Learned estimates of DFT results.

ML-DFT-r2SCAN predicts that ReRu on an a-Al$_2$O$_3$ substrate (remark: a learned potential made the glass; this method failed a lab check) has a gate electrode EWF of 4.41 eV.

ML-r2SCAN+rVV10 predicts that NiAl(110) on OsO2(101) (rutile structure) (remark: this method failed a lab check) has a work of separation of 2.56 J/m^2.

ML-r2SCAN+rVV10 predicts that MgSe$_2$ (2L) (remark: this method failed a lab check) has a work of separation of 0.295 J/m^2.

an ML model of a dielectric-dependent hybrid + spin-orbit coupling gives LaGaO3/PbSn0.5Ti0.5O3 on CaSnO3(001) (remark: this method failed a lab check) a valence band offset ΔE$_v$ (positive if lower in PbSn$_{0.5}$Ti$_{0.5}$O$_3$) of -0.98 eV.

ML-r2SCAN+rVV10 with HSE06 band edges gives ML MoSe$_2$ on a Nb(100) electrode (remark: this method failed a lab check) an electron injection barrier of 0.76 eV.

ML-DFT-r2SCAN gives Mg$_3$RhPt$_2$ [P$\bar{3}$m1] a G of 67 GPa.

ML-r2SCAN+U gives LiAl$_2$Cr$_3$F$_{14}$ [P2$_1$2$_1$2$_1$] a hole mass of 32.2 m0.

ML-r2SCAN+rVV10 gives the (10$\bar{1}$0) surface of Bi$_5$V$_3$O$_{15}$ [P$\bar{6}$2m] (from the bulk band edges) an ionisation energy of 6.99 eV.